Machine-learning estimates, not calculations

crystal; system; functional; remark; transition level above valence band (+4/+3) [eV]
monoclinic HfO2; complex of interstitial Fe and an extra, interstitial H atom; estimated HSE06; shallow levels aren't counted; 1.55